We used a machine-learned model to estimate what the named method would give for every value below; these are not calculations or measurements. Some random noise has been added.

In the case of Ir(001) on zircon-type ZrSiO4(100) with 3.4 atoms/nm² of Mn trapped beneath the film (remark: not checked against measurements), the impurity-modified work of separation from ML-predicted r2SCAN is 0.91 J/m².
Method: ML-predicted r2SCAN+rVV10; property: interfacial work of separation (both surfaces relaxed, impurity retained by the one that binds it more strongly); structure: the AgMg(110)/ZnTiO3(0001) (ilmenite structure) interface with 4.5 S atoms per square nanometre (remark: this method failed a lab check: a work of adhesion's change between two substrates); value: 1.5 J/m².
Estimated work of separation after relaxation for the Au(111)/rutile-type SnO2(110) interface after the addition of 7.0e14 S atoms per square centimetre (remark: not checked against measurements) (ML-predicted r2SCAN): 0.0 J/m2.
Result for an overlayer of Rh(111) on CoSi(001) (FeSi structure) with P at a coverage of 0.40 ML at the buried interface (remark: not checked against measurements), ML-predicted r2SCAN level, work of adhesion (energy per area to part the interface into relaxed surfaces, leaving the impurity where the energy is lower): 1.8 J/m².
Checked the ML-predicted r2SCAN relaxed work of separation (impurity left on the energetically preferred surface) for the Pb(001)-on-TaN-ended TaN(11-21) (ε-TaN structure) interface carrying 3.8 atoms/nm² of S (remark: not checked against measurements) and got about 0.49 J/m².
Within the ML-predicted r2SCAN approximation, the work of separation after relaxation for W(110) deposited over O at an areal density of 7.3 nm^-2 on Sc2O3(110) (bixbyite structure) (remark: not checked against measurements) takes the value 1.16 J/m2.
This section concerns Sb(0001) on W2B(101) (CuAl2 structure) with an amount of F equivalent to 2.33 ML between them (remark: not checked against measurements), whose separation energy per unit area (after relaxation, impurity kept on the side that minimizes the energy) in ML-predicted r2SCAN is 0.0 J/m².
ML-predicted r2SCAN+rVV10 relaxed separation work for a layer of Ca(111) on a substrate of bixbyite-type Sc2O3(110) with B at a dose of 1.2e15 cm^-2 sandwiched between them (remark: this method failed a lab check: a work of adhesion's change between two substrates): 1.08 J/m2.
Note on Bi(0001) on Sc-ended ScB2(0001) (aluminium diboride structure) with O at a dose of 9.9e14 cm^-2 trapped beneath the film (remark: this method has passed no lab check, and failed one on pairs that react): work of separation after relaxation with ML-predicted r2SCAN+rVV10 is about 0.32 J/m².
When Au(111) on B-ended ReB2(0001) (rhenium diboride structure) with 0.71 ML of S trapped beneath the film (remark: not checked against measurements) is treated with ML-predicted r2SCAN, the work of separation (relaxed, with the impurity staying on whichever surface gives the lower energy) is 0.44 J/m2.
What does ML-predicted r2SCAN give for the relaxed work of separation of a layer of Ag(111) on a substrate of NiGe(111) (MnP structure) with 13.5 atoms of Mg per square nanometre sandwiched between them (remark: not checked against measurements)? 1.9 J/m2.
In ML-predicted r2SCAN, the work of adhesion (energy per area to part the interface into relaxed surfaces, leaving the impurity where the energy is lower) associated with Pb(111) on AlF3(01-12) (rhombohedral trifluoride structure) with B at a dose of 8.3e14 cm^-2 trapped beneath the film (remark: not checked against measurements) is 0.1 J/m².
The ML-predicted r2SCAN prediction for the work of separation after relaxation of Cd(0001) on β-YF3-type YF3(010) with 10.8 atoms/nm² of Mg between them (remark: not checked against measurements) is 0.28 J/m2.
At the ML-predicted r2SCAN level, the separation energy per unit area (after relaxation, impurity kept on the side that minimizes the energy) for Ta(110)/TiN(110) (rock salt structure) with Si at 6.8 atoms per nm² between film and substrate (remark: not checked against measurements) is 2.7 J/m2.
The short answer is that the ML-predicted r2SCAN impurity-modified work of separation for an interface holding 1.3e15 atoms/cm² of O between Cd(0001) and tetragonal zirconia-type ZrO2(101) (remark: not checked against measurements) is 0.15 J/m².
Within ML-predicted r2SCAN, the interfacial work of separation (both surfaces relaxed, impurity retained by the one that binds it more strongly) for a film of Au(001) on Ru-ended caesium chloride-type RuSi(111) with 2.6e14 O atoms per square centimetre at the interface (remark: not checked against measurements) comes to 1.56 J/m2.
What does ML-predicted r2SCAN give for the separation energy per unit area (after relaxation, impurity kept on the side that minimizes the energy) of Rh(001) on ZnGa2O4(001) (spinel structure) with 2.9 F atoms per square nanometre trapped beneath the film (remark: not checked against measurements)? 0.5 J/m².
